These calculated values have been blurred a little, so none is exact

silicon (Si), substitutional gold adjacent to the fluorine interstitial by approximate DFT-HSE06 => E$_{bind}$ (neutral defects, > 0 is attractive) 1.47 eV
germanium (Ge), lattice vacancy adjacent to the lithium interstitial by approximate DFT-HSE06 (remark: the atom fills the vacancy) => E$_{bind}$ (neutral defects, > 0 is attractive) 1.38 eV
HfO2 [Pca21], Mg on Hf's site next to a vacancy of O by approximate DFT-HSE06 => E$_{bind}$ ((Mg$_\text{Hf}$–V$_\text{O}$)[0] formed from Mg$_\text{Hf}$[2-] + V$_\text{O}$[2+], > 0 is attractive) 1.91 eV
zinc-blende silicon carbide, carbon-on-silicon antisite adjacent to phosphorus at the silicon position by approximate DFT-HSE06 => E$_{bind}$ (neutral defects, > 0 is attractive) -0.26 eV
alpha-aluminium oxide [R$\bar{3}$c], carbon at the aluminum position adjacent to germanium at the aluminum position by approximate DFT-HSE06 => E$_{bind}$ ((C$_\text{Al}$–Ge$_\text{Al}$)[2+] formed from C$_\text{Al}$[+] + Ge$_\text{Al}$[+], > 0 is attractive) 0.44 eV
gallium(III) nitride (GaN), oxygen at the nitrogen position adjacent to the nitrogen self-interstitial by approximate DFT-HSE06 => E$_{bind}$ (neutral defects, > 0 is attractive) 2.24 eV
IGZO (InGaZnO$_{4}$) [P2/m], aluminum at the zinc position adjacent to the hydrogen interstitial, alloy in an ordered configuration by approximate DFT-HSE06 => E$_{bind}$ (neutral defects, > 0 is attractive) -0.71 eV
m-zirconium oxide, nitrogen at the oxygen position adjacent to tantalum at the zirconium position by approximate DFT-HSE06 => E$_{bind}$ (neutral defects, > 0 is attractive) 3.45 eV